According to ML-DFT (r2SCAN), Y<sub>3</sub>O<sub>3</sub>Se (R-3, no. 148) (300 K) has a lattice thermal diffusivity α<sub>L</sub> of 5 mm²/s.
According to ML-r²SCAN+rVV10, HgCs<sub>2</sub>Br (Cmcm, no. 63) has a plasma frequency along the direction where it is lowest of 0.3 eV.
According to ML-DFT (r2SCAN), Rh<sub>3</sub>Hf<sub>2</sub>Sc (P4/mmm, no. 123) has a DOS at the Fermi level of 0.8 per eV per atom.
At the ML-r²SCAN+rVV10 level, MgY<sub>3</sub>Sr<sub>3</sub>Se<sub>8</sub> (R-3m, no. 166) shows a R(633 nm) of 13 %.
According to ML-r²SCAN with spin–orbit coupling, GaNa<sub>3</sub>O<sub>3</sub> (C2/m, no. 12) has an electronic band gap at the r2SCAN+SOC level of 3.2 eV.
According to ML-DFT (r2SCAN), La<sub>2</sub>Ge<sub>2</sub>Se<sub>3</sub>S<sub>3</sub> (C222, no. 21) has an elastic stiffness constant C<sub>66</sub> of 25 GPa.
At the ML-DFT (r2SCAN) level, PtPdCa (P6/mmm, no. 191) shows a Debye characteristic temperature of 268 K.
According to ML-DFT (r2SCAN), Pd<sub>9</sub>VMg<sub>2</sub> (P4/mmm, no. 123) has a C<sub>abs</sub>/V of a small sphere in water (400–700 nm) of 14 μm²/μm³.
At the ML-r²SCAN+rVV10 level, InScBa<sub>3</sub>Se<sub>6</sub> (R-3c, no. 167) (300 K) shows an upper cut-off frequency enclosing 90% of the integrated spectral thermal conductivity κ(ω) of 109 cm-1.
According to ML-hybrid DFT (HSE06), CoNaO4 (C2/m) has a max. atomic moment of 1.4 μ_B.
At the ML-DFT (r2SCAN) level, CdBaO<sub>2</sub> (Fdd2, no. 43) shows a largest longitudinal piezoelectric stress constant of 1.2 C m⁻².
According to ML-DFT (r2SCAN), the Al<sub>23</sub>Ir<sub>6</sub>Mg<sub>4</sub>(101) surface (C2/m, no. 12) has a tensile surface stress τ averaged over in-plane directions of 1.5 N/m.